1. CdGe$_6$Se$_7$ [R3], temperature: 300: ML-r2SCAN+rVV10 mean κ$_{lat}$ at 300 K with no phonon–isotope scattering (r2SCAN phonon BTE) 1.39 W/m-K
2. ScFeCa$_2$O$_6$ [P2$_1$/c], temp. 300 K: ML-r²SCAN isotopically pure lattice thermal conductivity 6.2 W/m-K
3. CsGeBi [C2221], temperature: 300: ML-r²SCAN mean κ$_{lat}$ at 300 K with no phonon–isotope scattering (r2SCAN phonon BTE) 0.245 W/m-K
4. Li2Sr4Ca7Si4S14 [P21], at 300 K: ML-r2SCAN+rVV10 isotopically pure lattice thermal conductivity 1.89 W/m-K
5. TaMoCaO$_6$ [C2/c], temp. 300 K: ML-r2SCAN+U isotopically pure lattice thermal conductivity 3.03 W/m-K
6. Ba3Ta6O11 [P-3m1], temperature: 300: ML-r²SCAN mean κ$_{lat}$ at 300 K with no phonon–isotope scattering (r2SCAN phonon BTE) 8.5 W/m-K
7. Cs$_2$SiSe$_3$ [C2/m]: ML-r2SCAN+rVV10 mean κ$_{lat}$ at 300 K with no phonon–isotope scattering (r2SCAN phonon BTE) 0.42 W/m-K
8. In$_2$Cd$_3$Zn$_4$SiSb$_{16}$ [I$\bar{4}$], temperature: 300: ML-r2SCAN+rVV10 mean κ$_{lat}$ at 300 K with no phonon–isotope scattering (r2SCAN phonon BTE) 3.15 W/m-K
9. SnCu$_2$BaS$_4$ [Cmc2$_1$]: ML-r2SCAN+rVV10 mean κ$_{lat}$ at 300 K with no phonon–isotope scattering (r2SCAN phonon BTE) 1.71 W/m-K
10. AlBO$_3$ [P2$_1$/c], temp. 300 K: ML-r²SCAN isotopically pure lattice thermal conductivity 21.6 W/m-K
11. Cr$_2$Cs$_4$S$_5$ [P$\bar{1}$], temp. 300 K: ML-r2SCAN+rVV10 isotopically pure lattice thermal conductivity 0.66 W/m-K
12. Sc2Ge2O7 [P21/c], temperature: 300: ML-r²SCAN mean κ$_{lat}$ at 300 K with no phonon–isotope scattering (r2SCAN phonon BTE) 6.0 W/m-K
13. LiBa3US6 [R-3c], temperature: 300: ML-r2SCAN+rVV10 mean κ$_{lat}$ at 300 K with no phonon–isotope scattering (r2SCAN phonon BTE) 1.44 W/m-K
14. Mg2SiAgGeSb6As [Cm], at 300 K: ML-r²SCAN isotopically pure lattice thermal conductivity 1.81 W/m-K
15. Hf$_3$GeO$_8$ [P$\bar{4}$3m]: ML-r²SCAN mean κ$_{lat}$ at 300 K with no phonon–isotope scattering (r2SCAN phonon BTE) 7.3 W/m-K
16. In$_8$Sc$_2$Sr$_6$S$_{21}$ [P$\bar{3}$m1], temp. 300 K: ML-r2SCAN+rVV10 isotopically pure lattice thermal conductivity 2.40 W/m-K
17. InZnAgTe$_3$ [I$\bar{4}$2d], temperature: 300: ML-r2SCAN+rVV10 mean κ$_{lat}$ at 300 K with no phonon–isotope scattering (r2SCAN phonon BTE) 2.23 W/m-K
18. VB$_2$F$_6$ [P$\bar{1}$], temp. 300 K: ML-r2SCAN+U isotopically pure lattice thermal conductivity 2.46 W/m-K
19. C$_{16}$H$_{12}$N$_2$S$_3$ [P$\bar{1}$]: ML-r²SCAN mean κ$_{lat}$ at 300 K with no phonon–isotope scattering (r2SCAN phonon BTE) 1.46 W/m-K
20. BaZrS3 [Cmcm], at 300 K: ML-r2SCAN+rVV10 isotopically pure lattice thermal conductivity 2.49 W/m-K
21. ZrInTbS$_5$ [P$\bar{1}$], temperature: 300: ML-r²SCAN mean κ$_{lat}$ at 300 K with no phonon–isotope scattering (r2SCAN phonon BTE) 1.97 W/m-K
22. AuAl3As2Se2 [P-4m2]: ML-r²SCAN mean κ$_{lat}$ at 300 K with no phonon–isotope scattering (r2SCAN phonon BTE) 1.64 W/m-K
23. Sr$_5$As$_9$SeBr$_7$O$_{15}$ [Pm], temp. 300 K: ML-r2SCAN+rVV10 isotopically pure lattice thermal conductivity 0.78 W/m-K
24. Lu2CdCu2Te3As2S5 [P-1]: ML-r2SCAN+rVV10 mean κ$_{lat}$ at 300 K with no phonon–isotope scattering (r2SCAN phonon BTE) 1.02 W/m-K